Machine-learning estimates, not calculations

* tetragonal dihafnium silicide (101) on a hexagonal InGaO3(0001) substrate: ML-predicted r2SCAN+rVV10 (remark: this method failed a lab check: work of separation) interfacial work of separation 2.85 J/m^2
* cubic ZrRu(110) on a cubic hafnium nitride (100) substrate: ML-predicted r2SCAN+rVV10 interfacial work of separation 3.19 J/m^2
* orthorhombic Cu3Sn(100) on an orthorhombic YGe(111) substrate: ML-predicted r2SCAN+rVV10 interfacial work of separation 1.8 J/m^2
* antiperovskite Na3OCl(100) on a tetragonal barium orthoplumbate (001) substrate: ML-predicted r2SCAN+rVV10 interfacial work of separation 1.17 J/m^2
* hexagonal zirconium(0001) on an orthorhombic Ta5B6(010) substrate: ML-predicted r2SCAN+rVV10 interfacial work of separation 5.32 J/m^2
* rhombohedral LiPb(10-11) on a monoclinic niobium ditelluride (20-1) substrate: ML-predicted r2SCAN+rVV10 interfacial work of separation 1.03 J/m^2
* cubic YPt3(111) on a tetragonal ditantalum silicide (112) substrate: ML-predicted r2SCAN+rVV10 interfacial work of separation 4.14 J/m^2
* B2 YAg(100) on a tetragonal Ti5Te4(110) substrate: ML-predicted r2SCAN+rVV10 interfacial work of separation 1.76 J/m^2
* orthorhombic scandium(III) telluride (001) on a cubic aluminum arsenide (110) substrate: ML-predicted r2SCAN+rVV10 interfacial work of separation 1.1 J/m^2
* perovskite gadolinium orthogallate (001) on an orthorhombic gold(III) oxide (110) substrate: ML-predicted r2SCAN+rVV10 interfacial work of separation 2.92 J/m^2
* NiAs-type rhodium monotelluride (10-10) on a cubic LaPt2(110) substrate: ML-predicted r2SCAN+rVV10 interfacial work of separation 2.09 J/m^2
* hexagonal NdGa2(10-12) on a cubic strontium sulfide (100) substrate: ML-predicted r2SCAN+rVV10 (remark: this method failed a lab check: work of separation) interfacial work of separation 0.99 J/m^2
* orthorhombic V6Si5(010) on an orthorhombic scandium aluminate (100) substrate: ML-predicted r2SCAN+rVV10 (remark: this method failed a lab check: work of separation) interfacial work of separation 2.06 J/m^2
* orthorhombic platinum digermanide (101) on a cubic cobalt disilicide (111) substrate: ML-predicted r2SCAN+rVV10 interfacial work of separation 2.38 J/m^2
* rhombohedral Bi2Te2Se(0001) on an orthorhombic BaCu2Se2(101) substrate: ML-predicted r2SCAN+rVV10 interfacial work of separation 0.37 J/m^2
* Pm-3m Ni3Si(110) on Fm-3m PbS(110): ML-predicted r2SCAN+rVV10 (remark: this method failed a lab check: work of separation) interfacial work of separation 2.25 J/m^2